Rough figures, taken from calculations and perturbed at random

monoclinic HfO2, Ti(Hf)–V(Hf) pair; approximate DFT-HSE06 (remark: the host may rearrange around Ti_Hf–v_Hf(0); Ti_Hf–v_Hf can rearrange into a lower defect; the host may rearrange around v_Hf(0)); pair binding energy (positive if bound) for Ti(Hf)^× + V(Hf)^× -> (Ti(Hf)-V(Hf))^×: 0.08 eV